Machine-learning estimates, not calculations

Substitutional Zn neighboring a vanadium interstitial defect in silicon was studied in estimated HSE06 hybrid DFT (remark: shallow levels aren't counted), where its donor level (0/+) above Ev equals 0.44 eV.

One Zn atom in place of a host Ga atom next to Na substituting for Ga in zinc-blende GaP was studied in estimated HSE06 (remark: shallow levels aren't counted), where its transition level above valence band (0/-1) equals 0.17 eV.

Y on Si's site next to interstitial H in α-quartz SiO2 was studied in ML-predicted HSE06 (remark: shallow levels aren't counted), where its ε(+2/+1) − E_V equals 0.21 eV.

Within ML-predicted HSE06, a Ga_Hf substitution paired with an extra, interstitial Mn atom in Hf0.5Zr0.5O2 in hafnia's polar orthorhombic form, with Hf and Zr in alternate (001) planes (remark: shallow levels aren't counted) is found to have a transition level above valence band (+5/+4) of 0.71 eV.

One Zn atom in place of a host Si atom and one Mg atom in place of a host Si atom on neighbouring sites in β-Si3N4 was studied in estimated HSE06 (remark: shallow levels aren't counted), where its thermodynamic +1/0 level above the valence band equals 0.07 eV.

Within estimated HSE06, F on O's site next to Lu on Hf's site in HfO2 (Pca21) (remark: shallow levels aren't counted) is found to have a thermodynamic charge transition level (0/-2) from the valence band of 5.62 eV.

An extra N atom between lattice sites paired with Ca substituting for Al at nearest-neighbour distance in wurtzite AlN was studied in ML-predicted HSE06 (remark: shallow levels aren't counted), where its energy of the +1/0 transition above the valence band top equals 1.22 eV.

Within ML-predicted HSE06, Fe at an interstitial site and the Y-on-B substitution side by side in h-BN (P63/mmc) (remark: shallow levels aren't counted) is found to have a thermodynamic +2/+1 level above the valence band of 0.94 eV.

A nearest-neighbor pair of a V_C vacancy and a Nb atom occupying a Si site in 4H-SiC was studied in ML-estimated HSE06 (remark: shallow levels aren't counted), where its energy of the -1/-2 transition above the valence band top equals 2.72 eV.

A nearest-neighbor pair of interstitial Mn and Hf in place of one Ga atom in wurtzite GaN (P63mc) was studied in ML-HSE06 (remark: shallow levels aren't counted), where its location of ε(+1/0) above the valence band edge equals 3.13 eV.

As occupying one O site immediately neighbouring Li on the Sn sublattice in rutile SnO2 was studied in estimated HSE06 (remark: shallow levels aren't counted), where its transition level above valence band (-1/-2) equals 2.67 eV.

S at an O site next to a Li_i interstitial in alpha-Al2O3 (R-3c) was studied in ML-HSE06 (remark: shallow levels aren't counted), where its location of ε(+2/+1) above the valence band edge equals 1.32 eV.

Interstitial N beside an In atom occupying a Zn site in wurtzite ZnO was studied in surrogate HSE06 (remark: shallow levels aren't counted), where its transition level above valence band (+1/0) equals 1.07 eV.

Within ML-estimated HSE06, a nearest-neighbor pair of a Cu_i interstitial and S in place of one O atom in rock-salt MgO (remark: shallow levels aren't counted) is found to have a thermodynamic charge transition level (+2/+1) from the valence band of 2.39 eV.

Within estimated HSE06, substitutional Ca on the Zn site immediately neighbouring the Li_Zn substitutional defect in crystalline InGaZnO4, with Ga and Zn ordered in rows (remark: shallow levels aren't counted) is found to have a +1/0 level, VBM-referenced of 0.31 eV.

Within ML-predicted HSE06, Be on In's site next to Cl on O's site in bixbyite In2O3 (Ia-3) (remark: shallow levels aren't counted) is found to have a (+1/0) level measured from the valence band maximum of 0.66 eV.